Fm-3m NaF(100) on P63/mmc Ru(10-10)
functional: ML-r2SCAN+rVV10
remark: this method failed a lab check
interfacial work of separation: 0.7 J/m2

Sc2TeS2 (No. 160), Te_{S} center, at the allowed chemical potentials that minimize its formation energy
functional: ML-r2SCAN+rVV10 with HSE06 band edges
remark: further charges may be stable
midgap formation energy: 0.1 eV

A15 Nb3Te (100) grown on fcc Cu (100), lattice match 2
functional: ML-r2SCAN+rVV10
remark: this method failed a lab check
interfacial work of separation: 3.2 J/m2

La0.5Bi0.5Al0.5Sc0.5O3/Sr0.5Pb0.5Hf0.25Ti0.75O3 interface on BaTi0.5Ge0.5O3(001)
functional: an ML model of a dielectric-dependent hybrid+SOC
remark: this method failed a lab check
CBO (Sr0.5Pb0.5Hf0.25Ti0.75O3 relative to La0.5Bi0.5Al0.5Sc0.5O3): -0.9 eV

SnCrF7 (No. 74)
functional: ML-r2SCAN+U
effective mass (holes): 19 mₑ

Mo7Ru (No. 71), (015) surface
functional: ML-r2SCAN
electron work function: 4.2 eV

C8H20I4N2Pb (No. 14), Vac_{Pb} center
functional: ML-HSE06
remark: further charges may be stable
(0/1-) CTL above the VBM: 0.7 eV

amorphous Ta56Nb24Pb20 oxide
functional: ML-r2SCAN+rVV10
remark: a learned potential made the glass
mass per unit volume: 6.9 g/cm^3

Ni3Si (No. 82), Vac_{Ni}[0] center, Ni-rich chemical potentials
functional: ML-r2SCAN
E_f: 1.0 eV

MgK6Br8 (No. 225)
functional: ML-r2SCAN+rVV10
remark: without LO-TO splitting
maximum zone-center phonon frequency (no LO-TO splitting): 208 cm^-1

TiO2-terminated cubic perovskite-type BaTiO3 (001)–Re (0001) interface
functional: ML-r2SCAN+rVV10
remark: this method failed a lab check
interfacial work of separation: 2.1 J/m2

Pt3Ca4Sb (No. 25)
functional: ML-r2SCAN+rVV10
B0: 62 GPa

orthorhombic CaTi2O4 (001) grown on tetragonal CuAlSe2 (103)
functional: ML-r2SCAN+rVV10
remark: this method failed a lab check
interfacial work of separation: 1.5 J/m2

Pb5As3O12Br (No. 176)
functional: ML-r2SCAN
E_f: -1.5 eV per atom

SnInTa2Sr (No. 129)
functional: ML-r2SCAN
shear modulus: 30 GPa

InAs/In0.5Al0.5As0.9375Sb0.0625 on InP(001)
functional: ML-HSE06+SOC
remark: this method failed a lab check
CBO (In0.5Al0.5As0.9375Sb0.0625 relative to InAs): 0.7 eV

AgYBa (No. 63), (101) surface
functional: an ML model of the study of adsorption in HSE06 (starting from r2SCAN's structures)
adsorption energy E_ads of F at the HSE06 level: -3.0 eV

Si-terminated W5Si3-type Mo5Si3 (110)–La (001) interface
functional: ML-r2SCAN+rVV10
remark: this method failed a lab check
interfacial work of separation: 2.7 J/m2

Ti2KSbO6 (No. 147)
functional: ML-r2SCAN
predicted band gap Eg: 3.0 eV

Ge4Bi2S7 (No. 166)
functional: ML-r2SCAN+rVV10
E_f: -0.3 eV per atom

RbIn5S8 (Cm)
functional: ML-r2SCAN
predicted band gap Eg: 1.8 eV

HfNa2Cl6 (No. 148)
functional: ML-r2SCAN+rVV10
shear modulus: 9 GPa

Mg2HgMnSe4 (I-42m)
functional: ML-r2SCAN+rVV10
effective mass (holes): 1.5 mₑ

β-(Al0.625Ga0.375)2O3/β-(In0.25Ga0.75)2O3 interface on β-Ga2O3(010)
functional: an ML model of a dielectric-dependent hybrid+SOC
remark: this method failed a lab check
CBO (β-In0.5Ga1.5O3 relative to β-Al1.25Ga0.75O3): -1.8 eV